# Machine-learning estimates for materials that may not exist (not calculations)

Q: What does ML-r²SCAN+rVV10 give for the (010) surface plane of Ca2FrCl5 (space group P-1, no. 2)?
A: The surface energy per unit area is 0.26 J/m^2.

Q: What does ML-r²SCAN with HSE06's shift give for amorphous 85.1HfO2·14.9Al2O3 (remark: a learned potential made the glass; this method failed a lab check)?
A: The estimated optical band gap Eg from the Tauc plot is 5.59 eV.

Q: What does ML-r²SCAN with hybrid band edges give for the interface between Zn0.9Ti0.1O1.1 and 1L-WSe2 (remark: a learned potential made the glass; this method failed a lab check)?
A: The conduction-edge offset (insulator relative to the semiconductor) is 0.01 eV.

Task: estimate the ML-r²SCAN with HSE06 band edges result for GaN(000-1) contacted by Hf2Ni (remark: this method failed a lab check).
Answer: barrier height ΦBn 0.55 eV

Q: What does ML-r2SCAN give for GaCu2PdSr (space group Imm2, no. 44)?
A: The ΔEf is -0.34 eV atom⁻¹.

Q: What does ML-r²SCAN+rVV10 give for amorphous Ge17Te41Se42 (remark: a learned potential made the glass)?
A: The formation energy per atom (E_form) is -0.04 eV atom⁻¹.

Q: What does ML-r²SCAN+rVV10 with HSE06 band edges give for 1L-GaTe supported on Ag(111) (remark: this method failed a lab check)?
A: The barrier height ΦBn is 0.42 eV.

Task: estimate the ML-r2SCAN result for Er7MnBr12 (space group R-3) (remark: 4f levels left out).
Answer: estimated band gap 0.28 eV